Crystal; Theory; Remark; Work of separation [J/m^2]
P63/mmc SrIn2P2(0001) on R-3m NiBr2(0001); ML-r²SCAN+rVV10; this method failed a lab check; 0.55
R-3m LaCuO2 (01-12) deposited on I-42m Cu2ZnGeS4 (001); ML-r²SCAN+rVV10; this method failed a lab check; 0.77
P-3m1 SnSe2 (0001) deposited on I-42d CuAlS2 (110); ML-r²SCAN+rVV10; this method failed a lab check; 0.24
P63/mmc MoS2 (0001) deposited on F-43m CdTe (110); ML-r²SCAN+rVV10; this method failed a lab check; 0.20
P63/mmc MnBi (10-10) deposited on Fm-3m TiC (100); ML-r²SCAN+rVV10; this method failed a lab check; 1.12
Pm-3m Ti3AlN (110) deposited on Pnma SrTa2O6 (001); ML-r²SCAN+rVV10; this method failed a lab check; 2.58
R-3m CdCl2 (0001) deposited on P-421m AgYTe2 (001); ML-r²SCAN+rVV10; this method failed a lab check; 0.22
Pnna GeAsSe (001) deposited on Pm-3m BaSnO3 (110); ML-r²SCAN+rVV10; this method failed a lab check; 0.39